Estimates for ideal, clean interfaces

1. Fm-3m Li2Se(111) on F-43m ZnS(110): ML-r2SCAN+rVV10 work of separation 0.46 J/m²